Approximate values: calculated results with some random noise added.

Within approximate DFT-HSE06, the solute energy difference (germanium interior minus silicon interior) for antimony occupying Ge or Si lattice sites at the interface of germanium on (001)-oriented silicon (1.69×10¹⁴ atoms/cm²) comes to 0.28 eV.
Estimated energy for Si-site substitution in the sixth atomic plane of Si with respect to the main interfacial site for bismuth occupying Ge or Si lattice sites at the interface of germanium on (001)-oriented silicon (1.69×10¹⁴ atoms/cm²) (approximate DFT-r2SCAN): about 0.00 eV.
According to approximate DFT-HSE06, the E_CBM - E(2+/1+) for Zr on Hf's site next to interstitial Cu in monoclinic HfO2 (P21/c) equals 3.36 eV.
Result for Cd substituting for Al or Ga at the Al0.25Ga0.75As/GaAs(001) interface (1.56×10¹⁴ atoms/cm²), approximate DFT-HSE06 level, dopant energy at the interface relative to that in bulk Al0.25Ga0.75As: about -0.1 eV.
Checked the approximate DFT-r2SCAN diffusion activation energy for Zr migration by the vacancy mechanism in Ni (Fm-3m, fcc, on Ni's site, paired with a vacancy of Ni) and got 2.3 eV.
Using approximate DFT-r2SCAN, we find that the segregation energy relative to bulk germanium for Mg_Ge or Mg_Si at the Ge/Si0.25Ge0.75(001) heterointerface (0.79×10¹⁴ atoms/cm²) (remark: the alloy is an ordered stand-in) is about 0.00 eV.
For the Be_C–P_C center in C (carbon) (Fd-3m, no. 227), the pairing energy (E_F at midgap, > 0 is attractive) at the approximate DFT-HSE06 level of theory is about 2.3 eV.
System: the Li_Ga–Mg_Ga center in wurtzite gallium(III) nitride; functional: approximate DFT-r2SCAN; E(1-/2-) - E_VBM: about 1.0 eV.
[approximate DFT-r2SCAN] The upper bound on the 3D migration barrier for interstitial gallium diffusion in rhombohedral yttrium oxide fluoride (q = +3) (remark: In r2SCAN a form with the displaced host atom further from the guest, or the host further rearranged, lies up to 0.4 eV below the lowest compact form; In r2SCAN the search met a form with two or more host atoms on other elements' sites, 2.1 eV under the path's top) is about 3.33 eV.
If approximate DFT-HSE06 is used for the Si_Ge–V_O center in quartz-type germanium oxide, the resulting metastable E_CBM - E(1+/0) is about 2.22 eV.
The approximate r²SCAN+rVV10 with HSE06 band edges data give the conduction-band offset (top layer minus the bottom layer) for PtSTe on InSe as about -0.01 eV.
For a system consisting of Zr0.9Nb0.1O1.49N0.37/SiGe (remark: a learned potential made the glass; this method failed its lab check), the approximate r²SCAN with hybrid band edges conduction band offset (insulator relative to the semiconductor) is 0.56 eV.
[approximate DFT-HSE06] The E(2+/0) - E_VBM for C on O's site next to Sn on Si's site in alpha-quartz SiO2 (P3221) (remark: C_O–Sn_Si(+2) may not be converged; the host may rearrange around C_O–Sn_Si(+2)) is about 3.6 eV.
Note that the approximate DFT-r2SCAN dopant energy at the interface relative to that in bulk In0.25Ga0.75As for tellurium occupying the arsenic site at the boundary between the In0.25Ga0.75As layer and the underlying GaAs(001) (0.78×10¹⁴ atoms/cm²) is 0.0 eV.
[approximate r²SCAN+rVV10 with HSE06 band edges] The valence-band offset (bottom layer minus the top layer) for a BN/In2Se3-tet van der Waals heterostructure (remark: this method failed a lab check: barrier for holes) is about 1.6 eV.
Checked the approximate DFT-r2SCAN E(2-/3-) - E_VBM for Ti on Zr's site next to interstitial O in monoclinic ZrO2 (P21/c) (remark: the host may rearrange around Ti_Zr–O_i(-3)) and got about 3.65 eV.
The approximate r²SCAN+rVV10 with HSE06 band edges value of the conduction-band offset (film minus the substrate) for tetragonal ZnF2(100) on tetragonal BaTiO3(110) is about 0.94 eV.
Note on Si0.5Ge0.5 contacted by amorphous Ti0.33(Si,Ge)0.67 (sample 4) with Se in place of Ge at site 3 of plane 4 (neighboring atoms: 1 Ge, 3 Si): impurity segregation energy from the bulk with approximate HSE06 (VASP, unrelaxed, k points: 4) is -0.32 eV.
